None of the values below was calculated or measured; each is a machine-learned estimate of what the named method would yield. Some random noise has been added.

The association energy (energy released on pairing, with all species neutral) that estimated HSE06 assigns to a complex of Bi occupying one Te site and interstitial S at nearest-neighbour separation in zinc-blende ZnTe is 1.2 eV.
The table lists the estimated HSE06 defect-defect binding energy for the Cu interstitial and one vanadium atom in an interstitial position side by side in bulk 2H-MoS2 (remark: all defects neutral) as 0.4 eV.
Note on the Ta_Te substitutional defect directly beside substitutional Sc on the Te site in monolayer MoTe2: neutral complex binding energy with estimated HSE06 is 1.09 eV.
The entry for interstitial Ti and Be at a site normally held by Ti in adjacent positions in the anatase TiO2 lattice records the estimated HSE06 pair binding strength (energy by which the neutral pair lies below its separate neutral constituents) as about 5.0 eV.
Estimated HSE06 | hexagonal La2O3 containing one Zn atom in an interstitial position and the Bi-on-O substitution as nearest neighbours | pairing energy (isolated neutral defects minus neutral pair, positive if bound) | 3.66 eV
Within estimated HSE06, the defect binding energy (pair and separate parts all uncharged, positive means bound) for the nearest-neighbour configuration of interstitial Pd and S at an interstitial site in β-Ga2O3 comes to 3.48 eV.
We consider a single Se atom replacing O adjacent to Sb at a site normally held by Sn in rutile SnO2, for which the estimated HSE06 binding energy (separated minus paired, all defects neutral) is -0.4 eV.
